Surrogate-model predictions

TiB(101) [Pnma] covered by Ti2GaN(0001) [P63/mmc] by ML-r2SCAN+rVV10 => work of separation 4.74 J/m²
TiS2(0001) [P-3m1] covered by Bi2O3(010) [P21/c] by ML-r2SCAN+rVV10 => work of separation 0.28 J/m²
Rh(110) [Fm-3m] covered by Hf2Ge(112) [I4/mcm] by ML-r2SCAN+rVV10 => work of separation 5.34 J/m²
Fm-3m Ar(100) on Cmce BaSiN2(010) by ML-r2SCAN+rVV10 => work of separation 0.18 J/m²
MoTe2(0001) [P63/mmc] covered by Lu(0001) [P63/mmc] by ML-r2SCAN+rVV10 (remark: this method failed a lab check: work of separation) => work of separation 1.95 J/m²
I4/mcm Ir3Si(101) on Im-3m Ta(111) by ML-r2SCAN+rVV10 => work of separation 5.7 J/m²
BaBiO3(111) [C2/m] covered by NiAs(10-10) [P63/mmc] by ML-r2SCAN+rVV10 (remark: this method failed a lab check: work of separation) => work of separation 1.44 J/m²
Zn2SnO4(100) [Imma] [spinel (110)] covered by AlSb(110) [F-43m] by ML-r2SCAN+rVV10 => work of separation 1.71 J/m²
NbAs(001) [I41md] covered by Ta(100) [Im-3m] by ML-r2SCAN+rVV10 => work of separation 4.66 J/m²
BiGaO3(001) [Pcca] covered by AlGaN2(010) [Pmc21] [wurtzite (10-10)] by ML-r2SCAN+rVV10 => work of separation 1.37 J/m²
CuPd(110)–aluminium diboride-structured ScB2(10−11) interface by ML-r2SCAN+rVV10 (remark: this method has passed no lab check, and failed one on pairs that react) => work of separation 3.44 J/m²
MgPd(100) [Pm-3m] covered by CoSn(0001) [P6/mmm] by ML-r2SCAN+rVV10 => work of separation 3.03 J/m²
AgLaOS(001) [P4/nmm] covered by Ni(110) [Fm-3m] by ML-r2SCAN+rVV10 (remark: this method failed a lab check: work of separation) => work of separation 2.33 J/m²
RbCl(110) [Fm-3m] covered by ZrOS(110) [P213] by ML-r2SCAN+rVV10 => work of separation 0.51 J/m²
AlN(10-10) [P63mc] covered by BeF2(10-10) [P3121] by ML-r2SCAN+rVV10 => work of separation 2.26 J/m²
C2/m TiO(001) on P-6m2 ZrTe(10-10) by ML-r2SCAN+rVV10 => work of separation 1.19 J/m²
YPt3(100) [Pm-3m] covered by TbMg(110) [Pm-3m] by ML-r2SCAN+rVV10 => work of separation 4.14 J/m²
Nb3S4(10-10) [P63/m] covered by Fe(110) [Im-3m] by ML-r2SCAN+rVV10 => work of separation 2.16 J/m²
TbZn(110) [Pm-3m] covered by Pd3Sn(100) [Pm-3m] by ML-r2SCAN+rVV10 => work of separation 3.75 J/m²
K2Te(110) [Fm-3m] covered by BaMoO3(100) [Pm-3m] by ML-r2SCAN+rVV10 (remark: this method failed a lab check: work of separation) => work of separation 0.75 J/m²
I4/mmm TiAl3(001) on Pm-3n Cr3Si(110) by ML-r2SCAN+rVV10 => work of separation 4.41 J/m²
PrPt2(110) [Fd-3m] covered by Mo(110) [Im-3m] by ML-r2SCAN+rVV10 => work of separation 3.81 J/m²
YOF(0001) [R-3m] covered by ZnO(0001)A [P63mc] by ML-r2SCAN+rVV10 => work of separation 1.02 J/m²
Y(0001)–antifluorite-structured Li2O(110) interface by ML-r2SCAN+rVV10 (remark: this method failed a lab check: a work of adhesion's change between two substrates) => work of separation 1.46 J/m²